# Output of a DFT surrogate for materials that may not exist

| Formula | Symmetry | Theory | Remark | Result |
|---|---|---|---|---|
| 37.2Bi₂O₃–45TiO₂–17.8Nb₂O₅ glass (mol%) | - | ML-DFT-r2SCAN | a learned potential made the glass | ε(0) 29.8 |
| 6H-SiC(0001)/V₃Pt interface | - | ML-DFT-r2SCAN | - | γ_int 1.79 J m⁻² |
| CaGaP(1 0 0) surface | Pna2₁, orthorhombic | ML-DFT-r2SCAN | - | E_vac − E_VBM 3.46 eV |
| LaMnAl₄ | Cmcm, orthorhombic | ML-DFT-r2SCAN | without LO-TO splitting | top zone-centre optical mode 358 1/cm |
| Ca2SiMo3O10 | Fdd2 | ML-DFT-r2SCAN | - | effective mass of holes 4.5 mₑ |
| Fm-3m TaC(100) on Ia-3 Y2O3(110) | - | ML-r2SCAN+rVV10 with HSE06 band edges | this method failed a lab check | n-type SBH 1.67 eV |
| Fm-3m TbN(100) on P63/mmc WSe2(0001), fit 2 | - | ML-r2SCAN+rVV10 | this method failed a lab check | interfacial work of separation 0.54 J m⁻² |
| CuIrF₆ | P1̄, triclinic | ML-DFT-r2SCAN | - | effective mass of holes 5.2 mₑ |